1. Rh26PdZn13V14 (space group P4/mmm, no. 123): ML-HSE06 estimated electronic band gap 0.00 eV
2. Mg10B62C3 (space group I-4): ML-r2SCAN electron band mass 0.63 m0
3. Ca2Ge7O16 (space group P-4b2, no. 117), Sb on the Ge site (Sb(Ge)): ML-HSE06 (remark: further charges may be stable) (0/-1) acceptor level above the valence band 4.04 eV
4. AgHg2GaSe4 (space group I-42m), Si on Ga's site: ML-r2SCAN with HSE06 band edges (remark: further charges may be stable) (+1/0) donor level above the valence band 0.55 eV